{"formula": "SrAuScS3", "sg": "Pnma", "case": "(110) surface", "xc": "an ML model of the study of adsorption in HSE06 (starting from r2SCAN's structures)", "hybrid-DFT (HSE06) adsorption energy for *F [eV]": -0.38}
{"formula": "BaZrO₃/La₀.₅Y₀.₅Al₀.₂₅Sc₀.₇₅O₃ interface, coherently strained to (001)-oriented K₀.₅Ag₀.₅NbO₃", "xc": "an ML model of a dielectric-dependent hybrid + spin-orbit coupling", "remark": "this method failed a lab check", "conduction band lineup (La₀.₅Y₀.₅Al₀.₂₅Sc₀.₇₅O₃ measured from BaZrO₃) [eV]": 1.60}
{"formula": "Ti₄Pd", "sg": "I4/mmm", "xc": "ML-r2SCAN", "shear modulus μ [GPa]": 48.4}
{"formula": "K₂Na₂Te₂PdBrCl", "sg": "P1̄", "xc": "ML-r2SCAN", "r2SCAN-calculated ε_inf": 5.21}
{"formula": "cubic PrN(100) on tetragonal HgI₂(001)", "xc": "ML-r2SCAN+rVV10 with HSE06 band edges", "remark": "4f levels left out", "valence band lineup (PrN measured from HgI₂) [eV]": 1.40}
{"formula": "Zr₂SiO₆", "sg": "C2/c", "xc": "ML-r2SCAN", "estimated band-gap energy [eV]": 4.68}
{"formula": "tetragonal NbP(001) on hexagonal Na₃P(101̄0)", "xc": "ML-r2SCAN+rVV10 with HSE06 band edges", "remark": "this method failed a lab check", "n-type Schottky barrier height [eV]": -0.28}
{"formula": "La₂CaIrO₆", "sg": "P2₁/c", "case": "O self-interstitial, in the growth that favours it most", "xc": "ML-r2SCAN with HSE06 band edges", "remark": "further charges may be stable", "defect formation energy with E_F halfway between the VBM and CBM [eV]": 1.74}
{"formula": "Sr₆CuGa", "sg": "Amm2", "xc": "ML-r2SCAN", "average linear thermal expansion coefficient at room temperature [ppm/°C]": 19.2}
{"formula": "Sr₈Fe₅Al₃O₂₀", "sg": "P1", "xc": "ML-r2SCAN+U", "bulk modulus [GPa]": 110}
{"formula": "Rb₂CuTaSe₄", "sg": "I4̄2m", "xc": "ML-r2SCAN+rVV10", "m_e* [m₀]": 1.41}
{"formula": "GeTeS glass (atomic ratio Ge:Te:S = 25:20:55)", "xc": "ML-r2SCAN", "remark": "a learned potential made the glass", "low-frequency dielectric constant": 8.6}
{"formula": "Ti₂Zn₂Al", "sg": "P4/m", "xc": "ML-r2SCAN", "Drude plasma energy ħΩ_p [eV]": 2.88}
{"formula": "As", "sg": "R-3m", "case": "dilute Bi solute", "xc": "ML-r2SCAN+rVV10", "heat of solution ΔH_sol from the pure element [eV]": 0.65}
{"formula": "Ag₂PO₃F", "sg": "C2/c", "case": "Sr substituting for Ag, in the growth that favours it most", "xc": "ML-r2SCAN with HSE06 band edges", "remark": "further charges may be stable", "defect formation energy with E_F halfway between the VBM and CBM [eV]": 1.33}
{"formula": "HfZrIr₂Sb₂", "sg": "Pm", "case": "(011) facet", "xc": "ML-r2SCAN", "surface energy γ [J/m2]": 1.80}
{"formula": "amorphous Si57B43 oxynitride with 51% N", "xc": "ML-r2SCAN+rVV10", "remark": "a learned potential made the glass", "formation energy per atom (E_form) [eV atom⁻¹]": -1.78}
{"formula": "single-layer PtSe₂ in contact with Al(110)", "xc": "ML-r2SCAN+rVV10 with HSE06 band edges", "remark": "this method failed a lab check", "n-type Schottky barrier height [eV]": 0.86}
{"formula": "In₀.₃₇₅Al₀.₁₂₅Ga₀.₅As₀.₃₇₅Sb₀.₆₂₅/MgSe₁₋ₓTeₓ (x = 0.0625) interface, coherently strained to (001)-oriented In₀.₃₇₅Al₀.₆₂₅As", "xc": "ML-HSE06 + spin-orbit coupling", "remark": "this method failed a lab check", "conduction band lineup (MgSe₀.₉₃₇₅Te₀.₀₆₂₅ measured from In₀.₃₇₅Al₀.₁₂₅Ga₀.₅As₀.₃₇₅Sb₀.₆₂₅) [eV]": 0.36}
{"formula": "Nd₂Co₃Ga₉", "sg": "Cmcm", "xc": "ML-r2SCAN", "remark": "without LO-TO splitting", "highest optical phonon frequency at Γ [cm⁻¹]": 260}
{"formula": "bilayer TaO2I", "xc": "ML-r2SCAN+rVV10", "remark": "this method failed a lab check", "work of separation [J/m2]": 0.275}
{"formula": "GeSbS glass (atomic ratio Ge:Sb:S = 49:15:36)", "xc": "ML-r2SCAN+D3", "remark": "a learned potential made the glass", "estimated E_g (without band tails) [eV]": 1.26}
{"formula": "Fr₂Ca₃SBr₇", "sg": "P1̄", "xc": "ML-r2SCAN+rVV10", "bulk modulus [GPa]": 19.5}
{"formula": "Rb₃Y₃Se₄SO", "sg": "P4mm", "xc": "ML-r2SCAN", "electronic dielectric constant": 4.46}